TiBa2SiP4 [No. 70] / ML-r²SCAN / B0: 49.7 GPa
AlPSe4 [P-42c], interstitial Se / ML-HSE06 (remark: further charges may be stable) / (1+/0) defect level above the top of the valence band: 0.37 eV
Au3HgZn2GaSiTe8 [P2] / ML-r²SCAN / mean κ_lat at room temperature with no phonon–isotope scattering (r2SCAN phonon BTE): 0.52 W/(m·K)
I41/amd YVO4(100) on R-3 SbI3(01-12) / ML-r2SCAN+rVV10 with HSE06 band edges / barrier height for holes going from the film to the substrate: -2.50 eV
amorphous Ge–Si–As–Te (10 at.% Ge, 17 at.% Si, 35 at.% As and 38 at.% Te) / ML-HSE06 (remark: a learned potential made the glass) / estimated band gap excluding tail states: 1.55 eV
Cu2O (111) (cuprite type) with a Ni (001) overlayer / ML-r2SCAN+rVV10 (remark: this method failed a lab check) / work of interfacial separation per unit area: 2.72 J/m^2
ordered Ba0.75Sr0.25InAgTe3 [No. 119] / ML-r2SCAN+rVV10 (remark: without LO-TO splitting) / top zone-centre optical mode: 188 cm-1
amorphous Mg0.65Al0.23Ti0.07Si0.05Ox / an ML model of a learned potential / volumetric mass density: 2.99 g/cm^3
amorphous B0.43Ca0.34Al0.23Ox / ML-r²SCAN (remark: a learned potential made the glass) / zero-frequency dielectric constant: 8.1
cubic TlBr (110)/orthorhombic Ba2ZnAs2 (010) heterointerface / ML-r2SCAN+rVV10 with HSE06 band edges / barrier height for holes going from the film to the substrate: -1.71 eV
Na2RuH2F8 [C2/m], (11-1) surface, from the bulk band edges / ML-r²SCAN / ionization energy: 7.12 eV
tetragonal YB4 (001) contact to tetragonal CaHI (001) / ML-r2SCAN+rVV10 with HSE06 band edges (remark: this method failed a lab check) / ΦBn: 0.76 eV
HfLa2O5 [No. 14] / ML-HSE06 / estimated electronic band gap: 5.59 eV
Ga5CoCa [No. 123], (201) slab / ML-r²SCAN / surface energy per unit area: 1.01 J/m^2
TiB in contact with InP (100) / ML-r²SCAN / energy per unit interface area: 0.66 J/m^2
MnIrBr6 [P-31m] / ML-HSE06 / estimated electronic band gap: 0.00 eV